{"compound": "AgRu5Sc6", "space_group": "Immm, No. 71", "method": "ML-DFT-r2SCAN", "reflectance at 633 nm [%]": 47.1}